Estimated by a model fitted to DFT

- film of NbN(100) [Fm-3m] on Bi<sub>4</sub>Se<sub>3</sub>(0001) [R-3m]: surrogate r2SCAN+rVV10 work of separation (WoS) 0.83 J m⁻²